Machine-learning estimates, not calculations

ML-predicted r2SCAN+rVV10 run on film of CsCl-type YbPd(110) on cubic Lu₂O₃(110) (remark: this method failed a lab check: work of separation) finished: ideal work of separation = 1.53 J/m2
ML-predicted r2SCAN+rVV10 run on film of L12 NbIr₃(100) on fcc Pt(100) finished: ideal work of separation = 7.12 J/m2